# Learned estimates of DFT results for known or invented materials

Compound  Symmetry  System  Functional  Remark  Result
GaAs1−xPx (x = 0.25)/GaAs1−xPx (x = 0.1875) on GaAs(001)  -  -  ML-HSE06+SOC  this method failed a lab check  barrier height for holes going from the first layer to the second layer -0.01 eV
Sc3CoC4 in contact with Si(111), with B segregated at the interface  -  -  ML-r2SCAN with HSE06 band edges  this method failed a lab check  electron injection barrier 0.48 eV
triclinic La15ScSi24O72  No. 1  -  ML-r2SCAN meta-GGA  -  ΔEf -3.36 eV atom⁻¹
LaPdCu2  Cmcm  neutral La vacancy, La-rich  ML-r2SCAN meta-GGA  -  E_form 3.26 eV
hexagonal Mn3Fe2Si3(0001) surface  No. 193  -  ML-r2SCAN meta-GGA  -  E_vac − EF 3.98 eV
CrP2S7 bilayer  -  -  ML-r2SCAN+rVV10  this method failed a lab check  work of separation 0.222 J m⁻²
monoclinic ZrCoGa5  No. 12  -  ML-r2SCAN meta-GGA  -  resistivity ρ at 300 K 24.0 μΩ cm
hexagonal LiMgSb  No. 186  -  ML-HSE06 hybrid DFT  -  predicted band gap 1.42 eV
tetragonal Sr3V2O8(101) surface  No. 107  -  ML-r2SCAN meta-GGA  -  ionisation energy 5.37 eV
crystalline AlNb–Al2O3 interface  -  -  ML-r2SCAN meta-GGA  a learned potential made the glass  unrelaxed work of separation 2.19 J m⁻²
amorphous Sb–Te–Se (47 at.% Sb, 14 at.% Te and 39 at.% Se)  -  -  ML-r2SCAN+rVV10  a learned potential made the glass  energy of formation ΔEf -0.09 eV atom⁻¹
TiS2(0001)/AgScO2(0001) heterojunction  -  -  ML-r2SCAN+rVV10 with HSE06 band edges  -  barrier height for holes going from the film to the substrate 0.34 eV
BaCO3  Pnma  Y on Ba's site, in the growth that favours it most  ML-r2SCAN with HSE06 band edges  further charges may be stable  formation energy with the Fermi level at midgap 0.53 eV
GaAs1−xSbx (x = 0.3125)/AlxGa1−xSb (x = 0.75) on InP(001)  -  -  ML-HSE06+SOC  this method failed a lab check  barrier height for holes going from the first layer to the second layer -0.17 eV
amorphous In–Ge–Si–Sb (7 at.% In, 25 at.% Ge, 54 at.% Si and 14 at.% Sb)  -  -  ML-r2SCAN+rVV10  a learned potential made the glass  energy of formation ΔEf 0.18 eV atom⁻¹
amorphous Ge–Sb–Se–S (4 at.% Ge, 52 at.% Sb, 5 at.% Se and 39 at.% S)  -  -  ML-r2SCAN+rVV10  a learned potential made the glass  energy of formation ΔEf -0.09 eV atom⁻¹
orthorhombic PbGd8O13  No. 62  -  ML-r2SCAN meta-GGA  -  mh* 4.2 m_e
trigonal LiBaIrF6  No. 163  -  ML-r2SCAN meta-GGA  -  mh* 22.9 m_e
amorphous Sr97Zn3 oxynitride with 52% N  -  -  ML-r2SCAN meta-GGA  a learned potential made the glass  static dielectric constant 15.9
Cu3VSe4  P-43m  N on Se's site  ML-HSE06 hybrid DFT  further charges may be stable  (+/0) level relative to the valence band maximum 0.08 eV
amorphous Ge–Te–S (4 at.% Ge, 33 at.% Te and 63 at.% S)  -  -  ML-r2SCAN with HSE06's shift  a learned potential made the glass; this method failed a lab check  predicted Tauc band gap 1.01 eV
Al2Ge5O13  P-1  -  ML-r2SCAN+rVV10  -  predicted band gap 3.33 eV
amorphous Ga46Sr41Y13 oxide  -  -  ML-r2SCAN meta-GGA  a learned potential made the glass  per-atom formation energy -2.77 eV atom⁻¹
GeSb3(PO4)6  P1  -  ML-r2SCAN+U and HSE06  -  electronic contribution to the dielectric constant 2.94
Y in contact with AlP(001)  -  -  ML-r2SCAN meta-GGA  -  areal energy density of the interface -2.01 J m⁻²
amorphous SiInAlOx (Si:In:Al = 51:29:20)  -  -  ML-r2SCAN meta-GGA  a learned potential made the glass  static dielectric constant 7.6
Ni3Mg–SiO2 interface  -  -  ML-r2SCAN meta-GGA  a learned potential made the glass; this method failed a lab check  effective work function 3.65 eV
monoclinic YLu3Te6(131) surface  No. 12  -  ML-r2SCAN meta-GGA  -  ionisation energy 5.24 eV
PtAl2 on AlGaN2(000-1)  -  -  ML-r2SCAN meta-GGA  -  areal energy density of the interface 1.24 J m⁻²
amorphous SiO2/HfO2 with a dipole layer of Ta oxide  -  -  ML-r2SCAN meta-GGA  a learned potential made the glass; this method failed a lab check; the HfO2 is largely crystalline  Vth change -0.220 V
Ir(111) on NaF(001) (rock salt structure)  -  -  ML-r2SCAN+rVV10 with HSE06 band edges  -  electron injection barrier 5.04 eV
orthorhombic Nb3Mn(151) surface  No. 63  -  ML-r2SCAN meta-GGA  -  E_vac − EF 4.11 eV